Approximate values from a learned model for possibly hypothetical materials:

| Compound | Method | Remark | Result |
|---|---|---|---|
| cubic InAs(100)/cubic Si(100) interface, fit 2 | ML-r2SCAN+rVV10 with HSE06 band edges | - | valence-band offset (InAs minus Si) 0.06 eV |
| R-3m NaLuS2(10-14) on Pnma YScO3(001) | ML-r2SCAN+rVV10 with HSE06 band edges | - | valence-band offset (NaLuS2 minus YScO3) 0.95 eV |
| orthorhombic Ag2SiO3(010)/cubic SrTiO3(110) interface | ML-r2SCAN+rVV10 with HSE06 band edges | - | valence-band offset (Ag2SiO3 minus SrTiO3) 0.44 eV |
| P4/nmm PrOI(001) on I41/amd PbCu2O2(001), fit 2 | ML-r2SCAN+rVV10 with HSE06 band edges | 4f levels left out | valence-band offset (PrOI minus PbCu2O2) -2.38 eV |
| tetragonal BaHI(001)/rhombohedral GeTe(11-20) interface | ML-r2SCAN+rVV10 with HSE06 band edges | - | valence-band offset (BaHI minus GeTe) -1.39 eV |
| trigonal GeO2(10-11)/orthorhombic InBr(010) interface, fit 2 | ML-r2SCAN+rVV10 with HSE06 band edges | - | valence-band offset (GeO2 minus InBr) -3.97 eV |
| orthorhombic Sr2Sn(001)/hexagonal MoSe2(0001) interface | ML-r2SCAN+rVV10 with HSE06 band edges | - | valence-band offset (Sr2Sn minus MoSe2) 1.10 eV |
| cubic RbGeI3(110)/orthorhombic Cu3AsS4(010) interface | ML-r2SCAN+rVV10 with HSE06 band edges | - | valence-band offset (RbGeI3 minus Cu3AsS4) 0.61 eV |
| I4/m XeIF7(001) on P21/c TaON(100) | ML-r2SCAN+rVV10 with HSE06 band edges | - | valence-band offset (XeIF7 minus TaON) -2.82 eV |
| rhombohedral LiRhO2(10-14)/rhombohedral NaErS2(0001) interface | ML-r2SCAN+rVV10 with HSE06 band edges | 4f levels left out | valence-band offset (LiRhO2 minus NaErS2) 0.01 eV |
| cubic Cs2PtCl6(111)/4H SiC(10-10) interface | ML-r2SCAN+rVV10 with HSE06 band edges | - | valence-band offset (Cs2PtCl6 minus SiC) -1.03 eV |
| monoclinic InNbO4(110)/trigonal Te(10-10) interface | ML-r2SCAN+rVV10 with HSE06 band edges | - | valence-band offset (InNbO4 minus Te) -3.03 eV |
| cubic KMnF3(111)/hexagonal WSe2(0001) interface | ML-r2SCAN+rVV10 with HSE06 band edges | - | valence-band offset (KMnF3 minus WSe2) -1.39 eV |
| cubic KMnF3(100)/cubic La2O3(110) interface | ML-r2SCAN+rVV10 with HSE06 band edges | - | valence-band offset (KMnF3 minus La2O3) 0.12 eV |
| hexagonal BN(0001)/orthorhombic MoO3(100) interface, fit 2 | ML-r2SCAN+rVV10 with HSE06 band edges | - | valence-band offset (BN minus MoO3) 2.33 eV |
| cubic RbH(110)/rhombohedral LaCuO2(01-12) interface | ML-r2SCAN+rVV10 with HSE06 band edges | - | valence-band offset (RbH minus LaCuO2) -0.01 eV |
| orthorhombic Si2N2O(110)/orthorhombic ScAlN2(010) [wurtzite (10-10)] interface | ML-r2SCAN+rVV10 with HSE06 band edges | - | valence-band offset (Si2N2O minus ScAlN2) -0.96 eV |
| SiC(100) [F-43m]/cubic LaP(100) interface | ML-r2SCAN+rVV10 with HSE06 band edges | - | valence-band offset (SiC minus LaP) -1.11 eV |
| cubic NaI(110)/cubic C(111) interface | ML-r2SCAN+rVV10 with HSE06 band edges | - | valence-band offset (NaI minus C) -0.18 eV |
| cubic ZnSe(110)/tetragonal SnO2(101) interface | ML-r2SCAN+rVV10 with HSE06 band edges | - | valence-band offset (ZnSe minus SnO2) 2.10 eV |
| orthorhombic InBr(010)/tetragonal BaTiO3(100) interface | ML-r2SCAN+rVV10 with HSE06 band edges | - | valence-band offset (InBr minus BaTiO3) 2.80 eV |
| rhombohedral RbErS2(10-11)/monoclinic HfZrO4(001) [ferroelectric hafnia (100)] interface | ML-r2SCAN+rVV10 with HSE06 band edges | 4f levels left out | valence-band offset (RbErS2 minus HfZrO4) 2.46 eV |
| orthorhombic Sc2S3(001)/tetragonal InGaSb2(100) [zincblende (110)] interface, fit 2 | ML-r2SCAN+rVV10 with HSE06 band edges | - | valence-band offset (Sc2S3 minus InGaSb2) -1.43 eV |
| Fm-3m SrF2(110) on Pm-3m LaAlO3(110) | ML-r2SCAN+rVV10 with HSE06 band edges | - | valence-band offset (SrF2 minus LaAlO3) -3.20 eV |